Rough figures, taken from calculations and perturbed at random

{"formula": "ZrO2", "sg": "P21/c", "case": "interstitially diffusing As with charge +5, monoclinic", "xc": "approximate HSE06", "migration enthalpy (along [1 0 1]) [eV]": 2.51}
{"formula": "4H-SiC", "case": "first-neighbour pair formed by a vacancy on the C sublattice and a single P atom replacing Si", "xc": "approximate HSE06", "ε(+2/+1) − E_V [eV]": 0.92}
{"formula": "hexagonal La2O3", "case": "Y_La-Y_La pair", "xc": "approximate HSE06", "energy of the +1/0 transition above the valence band top [eV]": 1.26}
{"formula": "α-quartz SiO2", "sg": "P3221", "case": "P on Si's site next to interstitial O", "xc": "approximate HSE06", "binding energy (positive if they attract) (P_Si(+1) + O_i(0) → P_Si–O_i(+1)) [eV]": 0.04}
{"formula": "beta-Ga2O3", "case": "Li occupying one Ga site directly beside substitutional Zr on the Ga site", "xc": "approximate HSE06", "transition level above valence band (+2/+1) [eV]": 0.77}
{"formula": "cubic Y2O3", "sg": "Ia-3", "case": "substitutional Ca on the Y sublattice next to a N atom occupying an O site", "xc": "approximate HSE06", "fixed-charge binding energy (q = +2) [eV]": 1.77}
{"formula": "silicon", "case": "Ge on Si's site next to Sn on Si's site", "xc": "approximate HSE06", "binding energy (positive if they attract) (Ge_Si(0) + Sn_Si(0) → Ge_Si–Sn_Si(0)) [eV]": -0.02}
{"formula": "ferroelectric orthorhombic HfO2", "case": "N on O's site", "xc": "approximate HSE06", "remark": "the host may rearrange around N_O(+5); N_O(+5) may not be converged", "ε(+5/+3) above the valence band maximum [eV]": 0.44}
{"formula": "Si2N2O", "sg": "Cmc21", "case": "F-on-O substitution immediately neighbouring a vacancy on the N sublattice", "xc": "approximate HSE06", "remark": "F_O–v_N(+4) may not be converged; F_O–v_N can rearrange into a lower defect; at or just beyond a band edge in HSE06", "transition level below conduction band (+4/+2) [eV]": 6.83}
{"formula": "zinc-blende AlAs", "sg": "F-43m", "case": "nearest-neighbor pair of a vacant aluminum site and carbon substituting for arsenic", "xc": "approximate HSE06", "remark": "C_As–v_Al(0) can rearrange into a lower defect; C_As–v_Al can rearrange into a lower defect; v_Al can rearrange into a lower defect", "binding energy (positive if they attract) (between neutral defects) [eV]": 0.24}
{"formula": "cubic CaF2", "case": "Na on Ca's site next to Na on Ca's site", "xc": "approximate HSE06", "binding energy (positive if they attract) (Na_Ca(0) + Na_Ca(+1) → Na_Ca–Na_Ca(+1)) [eV]": 0.38}
{"formula": "α-Al2O3", "case": "Zr on the Al sublattice with a single Zr atom replacing Al as its nearest neighbour", "xc": "approximate HSE06", "binding energy (positive if they attract) (Zr_Al(+1) + Zr_Al(+1) → Zr_Al–Zr_Al(+2)) [eV]": -0.19}